All values below are estimates from a machine-learned model of what the named method would give, not calculations or measurements. Some random noise has been added.

ML-predicted DFT (r2SCAN) puts the work of separation (relaxed, with the impurity staying on whichever surface gives the lower energy) for In(101) bonded to Al-terminated V2AlC(0001) with 4.6 B atoms per square nanometre in between (remark: not checked against measurements) at about 0.9 J m⁻².
The ML-predicted DFT (r2SCAN) result for the relaxed separation work of an interface holding H at 13.1 atoms per nm² between Co(0001) and PdCoO2(01-12) (remark: not checked against measurements) is 1.2 J m⁻².
For Sb(0001) on B-terminated ScB2(11-21) with 11.5 F atoms per square nanometre where the two meet (remark: this method has passed no lab check, and failed one on pairs that react), the work of separation (relaxed separated slabs minus the joined interface, per unit area, with the impurity on its preferred side) at the ML-predicted r²SCAN+rVV10 level of theory is 0.4 J m⁻².
The work of separation after relaxation for CuZn(110)/CoSi(110) with an amount of H equivalent to 0.22 ML between film and substrate (remark: this method has passed no lab check, and failed one on pairs that react), according to ML-predicted r²SCAN+rVV10, is 2.3 J m⁻².
Checked the ML-predicted DFT (r2SCAN) relaxed separation work for a layer of V(110) on a substrate of Y2O3(110) with 6.3e14 atoms/cm² of N sandwiched between them (remark: not checked against measurements) and got 1.2 J m⁻².
For reference, the ML-predicted r²SCAN+rVV10 work of separation (relaxed, with the impurity staying on whichever surface gives the lower energy) for Pt3Sn(111) bonded to V-terminated VB2(0001) with 3.0e14 N atoms per square centimetre in between (remark: this method has passed no lab check, and failed one on pairs that react) is about 3.0 J m⁻².
According to ML-predicted DFT (r2SCAN), the film-substrate work of separation (including relaxation, with the impurity remaining on the surface where it is more stable) for the Re(0001)/baddeleyite-structured ZrO2(-111) boundary decorated with Cr impurities at 1.1e15 cm⁻² (remark: not checked against measurements) equals about 2.00 J m⁻².
